Estimates, from a fitted model

# ML-estimated Debye temperature [K]; ML-estimated thermal conductivity [W/(m K)]; ML-estimated energy of formation [eV/at.]; ML-estimated mean atomic volume [Å³]; ML-estimated linear thermal expansion coefficient [10⁻⁶/K]
GeCr$_{3}$Cu$_{2}$Se$_{7}$, 244 1.3 -0.56 20.3 10.6
BrCu3Ir, 217 12 -0.13 15.87 14.3
LaNi$_{4}$Sb$_{12}$, 271 11 -0.32 23.0 12.6
Ta$_{0.78}$Yb$_{0.22}$, 180 14 0.02 20.6 7.2
CaPPt, 291 4.3 -1.17 19.54 12.9
Mo$_{4}$Al$_{20}$Yb (I4/m, #87), 507 11 -0.26 16.09 12.5
IrGeC (Pnma, #62), 320 14 0.08 13.11 6.7
Hf$_{3}$GaC$_{2}$, 437 25 -0.96 14.94 7.6